Rough figures, taken from calculations and perturbed at random

Crystal & Space group & Case & Theory & Remark & Result \\
\hline
AlN (aluminium nitride) & - & defect pair of Y substituting for Al and Zr substituting for Al (Y(Al)–Zr(Al)) & approximate hybrid DFT (HSE06) & - & binding energy Eb (positive if bound) for (Y(Al)–Zr(Al))⁺ formed from Y(Al)⁰ + Zr(Al)⁺ 0.18 eV \\
rutile TiO2 & P42/mnm & Mg on Ti's site next to interstitial H & approximate hybrid DFT (HSE06) & sensitive to the host's soft mode; the host may rearrange around Mg_Ti–H_i(+2) & binding energy Eb (positive if bound) for Fermi level at the host's own trapped hole's level 0.4 eV \\
monoclinic HfO2 & P21/c & Ta on Hf's site next to Y on Hf's site & approximate hybrid DFT (HSE06) & - & binding energy Eb (positive if bound) for (Ta(Hf)–Y(Hf))⁰ formed from Ta(Hf)⁺ + Y(Hf)⁻ 0.31 eV \\
4H-carborundum & - & defect pair of P substituting for Si and P substituting for Si (P(Si)–P(Si)) & approximate hybrid DFT (HSE06) & - & binding energy Eb (positive if bound) for (P(Si)–P(Si))⁰ formed from P(Si)⁺ + P(Si)⁺ + 2 e⁻ 0.12 eV \\